Formula	Symmetry	Case	Method	Remark	Result
AgHg2AlTe4	I-4	-	ML-r2SCAN	-	electronic permittivity by r2SCAN 10.7
Bi2TeSe2	P-3m1	(10-11) surface plane, from the bulk band edges	ML-r2SCAN+rVV10	-	ionization energy 5.37 eV
Sb(0001) coating on CaWO4(112)	-	-	ML-r2SCAN+rVV10	this method failed a lab check	work of separation 0.31 J/m²
CaCr4Cu5Ge3	Ama2	-	ML-r2SCAN	-	plasma frequency 1.67 eV
I4/mmm Na3PaF8(110) on F-43m AlSb(110)	-	-	ML-r2SCAN+rVV10 with HSE06 band edges	-	valence offset (film less substrate) -5.78 eV
InAgB2S5	P63/m	(10-10) surface, from the bulk band edges	ML-HSE06	-	ionization energy 6.62 eV
NiHfO3	P-1	(111) surface plane	ML-r2SCAN	-	ionization energy 5.81 eV
Mn7Ru6	R-3m	-	ML-r2SCAN	-	shear modulus 84 GPa